Surrogate-model predictions

[ML-r²SCAN+rVV10] MgCl2(0001) (P-3m1) with a Pd3B(001) (Pnma) overlayer (remark: this method failed a lab check: work of separation): work of separation = 0.3 J/m²
[ML-r²SCAN+rVV10] Pm-3m TlCl(110) on F-43m TbNiSb(100): work of separation = 0.87 J/m²
[ML-r²SCAN+rVV10] P6/mmm YSi2(10-10) on Pm-3m UO3(110) (remark: this method failed a lab check: work of separation): work of separation = 1.21 J/m²
[ML-r²SCAN+rVV10] Re(0001) on KCl(001) (rock salt structure) (remark: this method failed a lab check: a work of adhesion's change between two substrates): work of separation = 0.36 J/m²
[ML-r²SCAN+rVV10] GeSe(001) (Pnma) with a PdTe(0001) (P63/mmc) overlayer (remark: this method failed a lab check: work of separation): work of separation = 0.93 J/m²
[ML-r²SCAN+rVV10] V2MoO8(010) (Cmm2) with a HgIn(11-20) (R-3m) overlayer (remark: this method failed a lab check: work of separation): work of separation = 1.19 J/m²
[ML-r²SCAN+rVV10] Ta5Si3(211) (I4/mcm) with an Ag(111) (Fm-3m) overlayer: work of separation = 2.39 J/m²
[ML-r²SCAN+rVV10] K2UO4(001) (I4/mmm) with a MoP(10-11) (P-6m2) overlayer (remark: this method failed a lab check: work of separation): work of separation = 0.98 J/m²
[ML-r²SCAN+rVV10] PtGe2(110) (Pnnm) with a NdGa2(0001) (P6/mmm) overlayer: work of separation = 2.59 J/m²
[ML-r²SCAN+rVV10] La(001) deposited on TiAl-terminated Ti3AlC(111) (antiperovskite structure) (remark: this method has passed no lab check, and failed one on pairs that react): work of separation = 2.53 J/m²
[ML-r²SCAN+rVV10] MoP(0001) (P-6m2) with a Pd2Ge(10-10) (P-62m) overlayer: work of separation = 4.03 J/m²
[ML-r²SCAN+rVV10] Pm-3m LiTl(100) on Fm-3m TaN(100): work of separation = 1.17 J/m²
[ML-r²SCAN+rVV10] Cu2HgGeS4(001) (I-42m) with an Yb(100) (Fm-3m) overlayer (remark: this method failed a lab check: work of separation): work of separation = 3.74 J/m²
[ML-r²SCAN+rVV10] Al2O3(01-12) (R-3c) with a CaMg2Sb2(0001) (P-3m1) overlayer: work of separation = 0.94 J/m²
[ML-r²SCAN+rVV10] RuB2(001) (Pmmn) with a MgAu(100) (Pm-3m) overlayer: work of separation = 2.74 J/m²
[ML-r²SCAN+rVV10] TiGa3(101) (I4/mmm) with a Pt2B(0001) (P63/mmc) overlayer: work of separation = 3.56 J/m²
[ML-r²SCAN+rVV10] Cu2O(111) (Pn-3m) with a ZnGa2O4(111) (Fd-3m) overlayer: work of separation = 1.89 J/m²
[ML-r²SCAN+rVV10] RuAl(110) (Pm-3m) with a TiO(001) (C2/m) overlayer: work of separation = 3.34 J/m²
[ML-r²SCAN+rVV10] VN(100) (Fm-3m) with a Cu3Au(100) (Pm-3m) overlayer: work of separation = 1.97 J/m²
[ML-r²SCAN+rVV10] LiGa(111) (Fd-3m) with a Na(110) (Im-3m) overlayer: work of separation = 0.59 J/m²
[ML-r²SCAN+rVV10] InP(110) (F-43m) with a K2SnCl6(100) (Fm-3m) overlayer: work of separation = 0.27 J/m²
[ML-r²SCAN+rVV10] Ca3WO6(001) (P21/c) with a MnPt(001) (P4/mmm) overlayer (remark: this method failed a lab check: work of separation): work of separation = 1.91 J/m²
[ML-r²SCAN+rVV10] RuSe2(100) (Pa-3) with a Cu2ZnGeTe4(001) (I-4) overlayer: work of separation = 1.2 J/m²
[ML-r²SCAN+rVV10] CuZn(110) deposited on HfO2(001) (tetragonal zirconia structure) (remark: this method failed a lab check: a work of adhesion's change between two substrates): work of separation = 0.88 J/m²
[ML-r²SCAN+rVV10] Im-3m Nb(100) on I4/mmm Th2N2Te(103) (remark: this method failed a lab check: work of separation): work of separation = 2.12 J/m²
[ML-r²SCAN+rVV10] PbTe(110) (Fm-3m) with a TaB2(10-12) (P6/mmm) overlayer (remark: this method failed a lab check: work of separation): work of separation = 1.69 J/m²
[ML-r²SCAN+rVV10] HoHg(100) (Pm-3m) with a ScGe2(021) (Cmcm) overlayer: work of separation = 2.81 J/m²
[ML-r²SCAN+rVV10] TbNiSb(110) (F-43m) with an YAg(111) (Pm-3m) overlayer (remark: this method failed a lab check: work of separation): work of separation = 2.24 J/m²
[ML-r²SCAN+rVV10] Ba2SnO4(001) (I4/mmm) with a C(0001) (P63/mmc) overlayer (remark: this method failed a lab check: work of separation): work of separation = 0.4 J/m²
[ML-r²SCAN+rVV10] Mg(0001) (P63/mmc) with a Cu(100) (Fm-3m) overlayer: work of separation = 2.31 J/m²
[ML-r²SCAN+rVV10] AgScO2(01-12) (R-3m) with a NiSi2(110) (Fm-3m) overlayer (remark: this method failed a lab check: work of separation): work of separation = 1.17 J/m²
[ML-r²SCAN+rVV10] Fm-3m ScS(100) on F-43m CdSe(110) (remark: this method failed a lab check: work of separation): work of separation = 0.51 J/m²